Surrogate-model predictions

Calculations on CsCl-type SmRh(111)/tetragonal KAgO(101) with surrogate r2SCAN+rVV10 (remark: this method failed a lab check: work of separation) yield an ideal work of separation of 1.4 J/m^2.